# Predictions of a model fitted to DFT for possibly hypothetical materials

Bi1 Sb1 Se2 [No. 166], neutral Sb vacancy (V_Sb), Sb-rich limit by ML-r²SCAN+rVV10 → defect formation energy -0.4 eV